Estimates for ideal, clean interfaces

| formula | method | remark | work of separation [J/m2] |
|---|---|---|---|
| Pt3Sn(111)/SnO2(110) (rutile type) stack | ML-estimated r2SCAN+rVV10 | this method failed a lab check: a work of adhesion's change between two substrates | 1.39 |
| C2/m CoGe(001) on I4/m Ba2CaWO6(110) | ML-estimated r2SCAN+rVV10 | this method failed a lab check: work of separation | 1.7 |
| film of P2/c MgWO4(110) on R-3c IrF3(10-14) | ML-estimated r2SCAN+rVV10 | - | 2.26 |
| film of C2/c ZrMo2O8(20-1) on R-3 YI3(0001) | ML-estimated r2SCAN+rVV10 | - | 0.26 |
| film of Pm-3m KZnF3(110) on Fm-3m MgSe(100) | ML-estimated r2SCAN+rVV10 | - | 0.74 |
| Fe(110)/TaSi2(11−21) (C40 type) stack | ML-estimated r2SCAN+rVV10 | this method has passed no lab check, and failed one on pairs that react | 4.14 |
| TiN(001) on SiC(10−10) (4H structure) | ML-estimated r2SCAN+rVV10 | this method failed its lab check | 2.23 |
| film of Im-3m V(110) on P2_1/c MoO2(100) | ML-estimated r2SCAN+rVV10 | - | 4.05 |
| film of P4_2/mnm CrO2(101) on P6_3/mmc ZrNi3(0001) | ML-estimated r2SCAN+rVV10 | - | 3.11 |
| P-6m2 MoC(10-10) on I-42d CuAlTe2(110) | ML-estimated r2SCAN+rVV10 | this method failed a lab check: work of separation | 1.47 |
| film of Pm-3m TmAu(111) on P4_2/mnm TaO2(101) | ML-estimated r2SCAN+rVV10 | - | 2.28 |
| film of P4/mmm TiAl(001) on P-3m1 Ti2O(10-10) | ML-estimated r2SCAN+rVV10 | - | 4.48 |
| film of P6_3/mmc Hf(10-10) on I4/mcm Pt3Ge(101) | ML-estimated r2SCAN+rVV10 | - | 5.02 |
| R-3m Y2C(10-14) on Fd-3m LuRh2(110) | ML-estimated r2SCAN+rVV10 | - | 3.35 |
| film of Fm-3m Ag(110) on Ibam Ba2ZnSb2(110) | ML-estimated r2SCAN+rVV10 | this method failed a lab check: work of separation | 1.12 |
| film of Pm-3m NdZn(110) on I4_1/amd GdVO4(110) | ML-estimated r2SCAN+rVV10 | this method failed a lab check: work of separation | 1.62 |